ML estimates for known or invented materials (not calculations)

| Compound | Symmetry | Theory | c-axis electron effective mass [mₑ] |
|---|---|---|---|
| NaAlSe2 | P6_3/m | ML-DFT (r2SCAN) | 0.25 |
| Cs3Sc3ZrSe8 | R-3m | ML-r²SCAN+rVV10 | 1.4 |
| CsKH2 | P4/nmm | ML-DFT (r2SCAN) | 0.7 |
| BaGe3P2Pd3S15 | P4_2/m | ML-DFT (r2SCAN) | 0.9 |